# Predictions of a model fitted to DFT

[ML-DFT (r2SCAN)] Ba7Ca2Al7Mo42Ir7 [I4/mmm]: optical dielectric constant (imaginary part, 633 nm) = 27.1